Surrogate-model predictions

When the niobium–beryllium complex (Nb_Zn–Be_Zn) in indium gallium zinc oxide InGaZnO4 in P2/m, #10 (chemically ordered alloy) is calculated with surrogate HSE06 hybrid DFT, the E_bind for (Be_Zn-Nb_Zn)••• from Be_Zn× + Nb_Zn••• (energy released on pairing) is 0.28 eV.